A fitted model's guesses for known or invented materials (not first-principles results):

When interstitial H in MgSb2S4 (R-3m, rhombohedral) is calculated with an ML model of the study of a defect (r2SCAN+rVV10, against HSE06's band edges) (remark: further charges may be stable), the defect's formation energy in mid-gap, under the growth that favours it is 1.16 eV.
We ran ML-r2SCAN with HSE06 band edges on an Al-on-Si substitution in Sr8PtSi2O14 (C2, monoclinic) (under the most favorable growth conditions for the defect) (remark: further charges may be stable) and found that its formation energy with Fermi level in mid gap is -0.85 eV.
We ran ML-r2SCAN+rVV10 with HSE06 band edges on a Cu-on-Mg substitution in Mg2TeSe (Cm, monoclinic) (under the most favorable growth conditions for the defect) (remark: further charges may be stable) and found that its formation energy with Fermi level in mid gap is 0.58 eV.
When antisite Ca on the Ba sublattice in BaCaZnTe3 (Pnma, orthorhombic) (under the most favorable growth conditions for the defect) is calculated with ML-r2SCAN with HSE06 band edges (remark: further charges may be stable), the formation energy with Fermi level in mid gap is 0.25 eV.